Machine-learning estimates:

With ML-r2SCAN+rVV10 with HSE06 band edges, we obtain for a film of cubic TiN(100) on monoclinic Zn3Mo2O9(001) (remark: this method failed a lab check) an n-type Schottky barrier height of 0.82 eV. Calculations on Im-3m W(100) on Pmc21 InGaN2(010) [wurtzite (10-10)] with ML-r2SCAN+rVV10 with HSE06 band edges (remark: this method failed a lab check) yield an n-type Schottky barrier height of -0.19 eV. With ML-r2SCAN+rVV10 with HSE06 band edges, we obtain for P-3m1 PtSe2(0001) on P21/c Ba2Bi2O5(100) (remark: this method failed a lab check) an n-type Schottky barrier height of 1.44 eV. Calculations on a film of rhombohedral Bi4Se3(0001) on monoclinic CaAl4O7(100) with ML-r2SCAN+rVV10 with HSE06 band edges (remark: this method failed a lab check) yield an n-type Schottky barrier height of 3.01 eV. With ML-r2SCAN+rVV10 with HSE06 band edges, we obtain for Im-3m W(100) on P63cm GdInO3(10-10) (remark: this method failed a lab check; 4f levels left out) an n-type Schottky barrier height of 0.24 eV. Calculations on a film of orthorhombic Y4C5(100) on hexagonal CaAgP(10-10) with ML-r2SCAN+rVV10 with HSE06 band edges (remark: this method failed a lab check) yield an n-type Schottky barrier height of 0.00 eV. Calculations on P63/mmc Cd(0001) on P21/m V2O5(001) with ML-r2SCAN+rVV10 with HSE06 band edges (remark: this method failed a lab check) yield an n-type Schottky barrier height of 0.35 eV. Calculations on P6/mmm TaB2(10-12) on C2/c BiVO4(110) with ML-r2SCAN+rVV10 with HSE06 band edges (remark: this method failed a lab check) yield an n-type Schottky barrier height of 0.38 eV. With ML-r2SCAN+rVV10 with HSE06 band edges, we obtain for a film of tetragonal CuAl2(110) on 4H SiC(10-10) (remark: this method failed a lab check) an n-type Schottky barrier height of 1.76 eV. With ML-r2SCAN+rVV10 with HSE06 band edges, we obtain for P4/mbm Hf3Si2(111) on I4122 CdAs2(100) (remark: this method failed a lab check) an n-type Schottky barrier height of 0.14 eV. With ML-r2SCAN+rVV10 with HSE06 band edges, we obtain for a film of cubic MgAu(100) on SiC(110) [F-43m] (remark: this method failed a lab check) an n-type Schottky barrier height of 0.68 eV. With ML-r2SCAN+rVV10 with HSE06 band edges, we obtain for a film of cubic RuAl(110) on cubic MgO(100) (remark: this method failed a lab check) an n-type Schottky barrier height of 3.44 eV.